Source of all values: a machine-learned model estimating the named method's output, not calculations or measurements. Some random noise has been added.

The interfacial segregation energy (energy at the preferred interface site, taking the semiconductor interior as zero) for a substitutional aluminum atom at the interface of Si (110) with an overlayer of YZn3 (remark: an idealized interface), according to ML-predicted r2SCAN, is -0.66 eV.
In ML-predicted r2SCAN, the work of separation after relaxation associated with the Tl (0001)/scheelite-type BaWO4 (001) stack with 6.3 atoms of boron per square nanometre between the layers (remark: not checked against measurements) is about 0.6 J/m².
For the binding energy of the added interstitial of the N4V cluster in Ge (germanium) with an extra iron atom between lattice sites attached (remark: all defects neutral), ML-predicted HSE06 yields about 1.1 eV.
If you need the binding energy E$_{b}$ for neutral defects (positive = bound) for a F$_\text{i}$-Fe$_\text{Zn}$ pair in B4 ZnO, ML-predicted HSE06 gives 3.30 eV.
Note on the complex formed by the B interstitial and Si substituting for Mo (B_i–Si_Mo) in 2H-molybdenum disulfide (P6_3/mmc, No. 194): E_b for neutral defects (positive if bound) with ML-predicted HSE06 is 3.81 eV.
Note on Cu (111) deposited over titanium at a dose of 1.2e15 cm^-2 on B-ended aluminium diboride-type ZrB2 (0001) (remark: not checked against measurements): interfacial work of separation (both surfaces relaxed, impurity retained by the one that binds it more strongly) with ML-predicted r2SCAN is about 3.85 J/m².
The ML-predicted r2SCAN number for the interface segregation energy (lowest-energy interface site minus semiconductor bulk site) of the Mo_i defect at the interface that Si (110) forms with EuSi2 (ThSi2 type) (remark: an idealized interface) is -3.0 eV.
